ML estimates for materials that may not exist (not first-principles results).

With ML-r²SCAN and HSE06, we obtain for Sr3NbO6 (P1) a magnitude of the piezoelectric charge constant under hydrostatic pressure of 3.74 pC/N.
With ML-r²SCAN, we obtain for HfYAu₂Si₂ (hafnium yttrium gold silicide) (P-3m1) a ρ × λ (best axis) of 17.6 ×10⁻¹⁶ Ω m².
With ML-r²SCAN+rVV10, we obtain for RbVN₂ (rubidium vanadium nitride) (I-42d) an estimated min. direct gap of 1.24 eV.
With ML-r²SCAN, we obtain for Ba₆Y₈CrO₂₇ (barium yttrium chromium oxide) (P1) an elastic stiffness constant C12 of 75 GPa.
Calculations on Hf₃Mn₂In₁₅Co intermetallic (P4/mmm) with ML-r²SCAN yield a sound velocity vT (shear mode) of 1.89 km/s.
Calculations on Sr₂Rh₂Au intermetallic (Cmmm) with ML-r²SCAN yield an atomisation energy per atom including spin-orbit effects of 3.89 eV/atom.
Calculations on Ba2 Bi1 Ca2 S1 Sb1 (I4mm) with ML-r²SCAN+rVV10 and r²SCAN yield a largest electromechanical coupling k_t² of 0.14 %.
Calculations on the In₀.₁₈₇₅Ga₀.₈₁₂₅As₀.₆₈₇₅P₀.₃₁₂₅–InP heterointerface, pseudomorphic on GaAs(001) with ML-HSE06 + SOC yield an estimated Eg(InP) of 1.43 eV.
With ML-r²SCAN+rVV10, we obtain for C5 O2 Rh2 (Fmmm) a net magnetic moment μ of 0.000 μB per atom.
With ML-r²SCAN shifted to the HSE06 gap, we obtain for Ba2NpSi2O10 (Immm) an absorption threshold for vertical transitions at α = 10 μm⁻¹ of 4.56 eV.
Calculations on Ag1 Pa1 S6 Sr1 Te1 (P-1) with ML-r²SCAN + SOC yield a valence-band spin-splitting coefficient α of 0.0000 eV Å.
Calculations on Cs₂Sr₂NpO₆ (cesium strontium neptunium oxide) (C2/m) with ML-r²SCAN yield a saturation magnetic polarisation Js of 0.057 T.